CoCs2F6(110) (Fm-3m), from the bulk band edges by ML-r2SCAN+U → electron affinity (EA) 6.10 eV
Gd2NbO5 (P-1) by ML-r2SCAN shifted to the HSE06 gap → n(589 nm) 2.36
β-Ga2O3(001) with a TiRu overlayer by ML-r2SCAN with HSE06 band edges (remark: this method failed a lab check) → hole barrier height 4.22 eV
InS3Y (P3m1) by ML-r2SCAN+rVV10 → predicted lowest direct bandgap 1.77 eV
ErAgGe (P-62m) by ML-r²SCAN → reflectance at a wavelength of 633 nm 46.9 %
P4Ru (C2/c) by ML-r²SCAN → lattice vibrational free energy at 200 K 52.7 meV per atom
Mg3MoN8Sc4 (P23) by ML-r²SCAN → mean atomic volume 11.2 Å³/atom
BiCs4Cu2Ta (Amm2) by ML-r2SCAN+rVV10 shifted to the HSE06 gap → predicted excess of the optical onset over the energy gap 0.307 eV